Predictions of a model fitted to DFT for materials that may not exist (not first-principles results)

At the ML-r²SCAN+rVV10 level, the (11-20) AlAs surface [P63mc] shows an ionization potential of 5.67 eV.

According to ML-r²SCAN, a dilute Nb solute in Ag [P63/mmc] has a solution energy relative to the elemental solute of 1.84 eV.

At the ML-HSE06 with spin–orbit coupling level, the In0.375Al0.1875Ga0.4375As/aluminum antimonide interface on In0.1875Al0.8125As(001) (remark: this method failed a lab check) shows a valence band lineup (In0.375Al0.1875Ga0.4375As measured from AlSb) of -0.66 eV.

At the ML-HSE06 with spin–orbit coupling level, the Al0.1875Ga0.8125As0.25Sb0.75/InxGa1−xAs (x = 0.25) interface on GaSb(110) (remark: this method failed a lab check) shows a valence band lineup (Al0.1875Ga0.8125As0.25Sb0.75 measured from In0.25Ga0.75As) of 0.23 eV.

At the ML-r²SCAN level, BaMn3O6 [Pnma] shows an estimated band gap Eg of 1.22 eV.

At the ML-r²SCAN level, Ta5BaSe8 [I4mm] shows a formation energy of -1.08 eV/atom.

At the ML-r²SCAN+rVV10 level, Fr6Sb3Br10Cl5 [P4/mmm] shows an electron effective mass m* of 0.40 m₀.

At the ML-r²SCAN+rVV10 level, Ti2UScCe2K6Te12 [C2] shows a compression modulus of 30.2 GPa.

At the ML-r²SCAN+rVV10 level, Ag2Te2S [C2/m] shows a compression modulus of 41.5 GPa.

According to ML-DD-RSH-CAM, the V_{F} defect in Sn3SrF12 [P-1] (remark: further charges may be stable) has an E(-/0) - E_VBM of 4.97 eV.

At the ML-PBEsol with spin–orbit coupling level, Al3Mg [Immm] shows a room-temperature resistivity of 4.31 micro-ohm cm.

At the ML-r²SCAN level, the gadolinium monosilicide/gallium arsenide (100) metal-semiconductor junction shows an interface energy of -0.59 J/m².

At the ML-r²SCAN level, Ga2ScY [Fm-3m] shows an estimated band gap Eg of 0.00 eV.

At the ML-r²SCAN and HSE06 level, V2Th2O9 [Cmce] shows an εs of 13.1.

At the ML-r²SCAN+rVV10 with HSE06 band edges level, the interface between vanadium(110) and B-type pentoxide-structured niobium pentoxide (111) shows an n-type Schottky barrier height of 0.27 eV.

According to ML-HSE06 with spin–orbit coupling, the Al0.125Ga0.875As0.125Sb0.875/InxAl1−xAs (x = 0.625) interface on InAs(001) (remark: this method failed a lab check) has a valence band lineup (Al0.125Ga0.875As0.125Sb0.875 measured from In0.625Al0.375As) of 0.59 eV.

According to ML-r²SCAN, Sn2Zn2BaO7 [I4/mmm] has an ε∞ (r2SCAN) of 4.29.

At the ML-r²SCAN level, the V_{Mn}× defect in MnTiSi [P-62m] (Mn-rich) shows an E_f of 2.12 eV.

At the ML-r²SCAN+rVV10 level, V(110) on MoB(112) (α-MoB structure) (remark: this method failed a lab check) shows a work of separation W_sep of 5.30 J/m².

At the ML-r²SCAN+rVV10 level, a-Si0.239C0.761:H (8 at.% H, 2.803 g/cm3) (remark: a learned potential made the glass) shows a modulus of elasticity of 302 GPa.

At the ML-r²SCAN+rVV10 with HSE06 band edges level, a film of rhombohedral Zr3O(0001) on cubic mercuric fluoride (110), lattice match 3 (remark: this method failed a lab check) shows an n-type Schottky barrier height of -0.26 eV.

At the ML-r²SCAN level, amorphous Si93Zr7 oxynitride with 77% N (remark: a learned potential made the glass) shows a low-frequency dielectric constant of 8.6.

At the ML-r²SCAN+rVV10 level, a cubic sodium(110)/cubic AuZn(111) junction (remark: this method failed a lab check) shows a work of separation W_sep of 1.53 J/m².

According to ML-r²SCAN, Al3ZnCu4La2 [P-4m2] has a formation energy of -0.35 eV/atom.